{"compound": "melt-quenched amorphous HfON (39.2 at.% Hf, 25.5 at.% O and 35.3 at.% N)", "method": "ML-r2SCAN+rVV10", "remark": "a learned potential made the glass", "Young's modulus [GPa]": 168}
{"compound": "melt-quenched amorphous silicon potassium boron oxide (Si0.78K0.17B0.05O1.72)", "method": "ML-r2SCAN+rVV10", "remark": "a learned potential made the glass", "Young's modulus [GPa]": 46.8}
{"compound": "a-W-Zr (49 at.% Zr, balance W)", "method": "ML-DFT (r2SCAN)", "remark": "a learned potential made the glass; the modulus is about 15% above a fully relaxed glass's", "Young's modulus [GPa]": 108}
{"compound": "amorphous Mg51In49 oxide", "method": "ML-r2SCAN+rVV10", "remark": "a learned potential made the glass", "Young's modulus [GPa]": 117}
{"compound": "a-Nb-B-Hf (22 at.% B and 20 at.% Hf, balance Nb)", "method": "ML-DFT (r2SCAN)", "remark": "a learned potential made the glass; the modulus is about 15% above a fully relaxed glass's", "Young's modulus [GPa]": 138}
{"compound": "melt-quenched amorphous Sb-Te-Ga (24 at.% Te and 22 at.% Ga, balance Sb)", "method": "ML-r2SCAN+rVV10", "remark": "a learned potential made the glass", "Young's modulus [GPa]": 34.9}
{"compound": "melt-quenched amorphous zinc silicon oxide (Si/(Zn+Si) = 0.36)", "method": "ML-r2SCAN+rVV10", "remark": "a learned potential made the glass", "Young's modulus [GPa]": 80}
{"compound": "melt-quenched amorphous tungsten scandium oxide (W0.87Sc0.13O2.805)", "method": "ML-r2SCAN+rVV10", "remark": "a learned potential made the glass", "Young's modulus [GPa]": 39.2}